Estimated by a model fitted to DFT

{"compound": "R-3m CdCl2(0001) on I41/amd TbPO4(100)", "method": "ML-r²SCAN+rVV10", "work per unit area to separate the interface into two free surfaces [J/m²]": 0.4}
{"compound": "Fd-3m ZnFe2O4(100) on Pa-3 RuSe2(100)", "method": "ML-r²SCAN+rVV10", "work per unit area to separate the interface into two free surfaces [J/m²]": 1.8}
{"compound": "Bi2GeTe4 (0001) with a HoHg (111) overlayer", "method": "ML-r²SCAN+rVV10", "remark": "this method failed a lab check: work of separation", "work per unit area to separate the interface into two free surfaces [J/m²]": 2.2}
{"compound": "P63/mmc PdTe(0001) on Pnnm Ti2Se(100)", "method": "ML-r²SCAN+rVV10", "work per unit area to separate the interface into two free surfaces [J/m²]": 3.3}
{"compound": "P42/mnm V8N(100) on Ia-3 Dy2O3(110)", "method": "ML-r²SCAN+rVV10", "remark": "this method failed a lab check: work of separation", "work per unit area to separate the interface into two free surfaces [J/m²]": 2.5}
{"compound": "NaErS2 (10-14) with a TiGe2 (111) overlayer", "method": "ML-r²SCAN+rVV10", "remark": "this method failed a lab check: work of separation", "work per unit area to separate the interface into two free surfaces [J/m²]": 0.5}
{"compound": "Fd-3m Lu2Sn2O7(110) on Fm-3m Li2S(110)", "method": "ML-r²SCAN+rVV10", "work per unit area to separate the interface into two free surfaces [J/m²]": 1}
{"compound": "Pt(111) on C-ended Ti3AlC(001) (antiperovskite structure)", "method": "ML-r²SCAN+rVV10", "remark": "this method has passed no lab check, and failed one on pairs that react", "reversible work per unit area to separate the interface into two free surfaces [J/m²]": 4.7}
{"compound": "TaS2 (0001) with a Ti6O (0001) overlayer", "method": "ML-r²SCAN+rVV10", "work per unit area to separate the interface into two free surfaces [J/m²]": 3.4}
{"compound": "Sb (0001) with a Mo3B2 (100) overlayer", "method": "ML-r²SCAN+rVV10", "work per unit area to separate the interface into two free surfaces [J/m²]": 2.5}
{"compound": "Cmcm ZrGe2(010) on Pm-3m Ti3AlN(110)", "method": "ML-r²SCAN+rVV10", "work per unit area to separate the interface into two free surfaces [J/m²]": 3.9}
{"compound": "Sr (001) deposited on ZrSi (111)", "method": "ML-r²SCAN+rVV10", "remark": "this method has passed no lab check, and failed one on pairs that react", "reversible work per unit area to separate the interface into two free surfaces [J/m²]": 1.5}
{"compound": "Rh (111) deposited on Pd2Si (11−21)", "method": "ML-r²SCAN+rVV10", "remark": "this method has passed no lab check, and failed one on pairs that react", "reversible work per unit area to separate the interface into two free surfaces [J/m²]": 4.1}
{"compound": "TaP (001) with a ScPt (110) overlayer", "method": "ML-r²SCAN+rVV10", "work per unit area to separate the interface into two free surfaces [J/m²]": 3.7}
{"compound": "Pm-3n Nb3Au(111) on R3m MoS2(0001)", "method": "ML-r²SCAN+rVV10", "remark": "this method failed a lab check: work of separation", "work per unit area to separate the interface into two free surfaces [J/m²]": 1.5}
{"compound": "Fm-3m Pt(100) on Pm-3m ScPd3(110)", "method": "ML-r²SCAN+rVV10", "work per unit area to separate the interface into two free surfaces [J/m²]": 4.4}